Estimated by a model fitted to DFT

| compound | method | remark | work of separation [J/m2] |
|---|---|---|---|
| Cr₅B₃(101) [I4/mcm]/ThOS(001) [P4/nmm] | ML-predicted r²SCAN+rVV10 | this method failed a lab check: work of separation | 2.24 |
| Ag₃Sn(100) [Pmmn]/V₃Ge(110) [Pm3̄n] | ML-predicted r²SCAN+rVV10 | - | 3.06 |
| Fm-3m ZrB12(111) on Im-3m Ta(111) | ML-predicted r²SCAN+rVV10 | - | 5.67 |
| PbTiO₃(100) [Pm3̄m]/LaAlO₃(0001) [R3̄c] | ML-predicted r²SCAN+rVV10 | - | 1.22 |
| Co₂MnGa(100) [Fm3̄m]/TiB(210) [Pnma] | ML-predicted r²SCAN+rVV10 | - | 4.65 |
| LaS(100) [Fm3̄m]/BaS(100) [Fm3̄m] | ML-predicted r²SCAN+rVV10 | this method failed a lab check: work of separation | 0.47 |
| ZrS(001) [P4/nmm]/Cu₂HgGeS₄(001) [I4̄2m] | ML-predicted r²SCAN+rVV10 | this method failed a lab check: work of separation | 0.5 |
| Cu(111) on Si-terminated W5Si3-structured Mo₅Si₃(110) | ML-predicted r²SCAN+rVV10 | this method has passed no lab check, and failed one on pairs that react | 3.12 |
| CoGe₂(111) [Cmce]/CuAl(001) [C2/m] | ML-predicted r²SCAN+rVV10 | - | 2.79 |
| Fd-3m ZrW2(100) on F-43m CuCl(100) | ML-predicted r²SCAN+rVV10 | this method failed a lab check: work of separation | 3.14 |
| Cmcm ZrGe2(021) on Fm-3m Pt(110) | ML-predicted r²SCAN+rVV10 | - | 4.1 |
| YbIn(110) [Pm3̄m]/Nb₂C(201) [Pnma] | ML-predicted r²SCAN+rVV10 | - | 2.86 |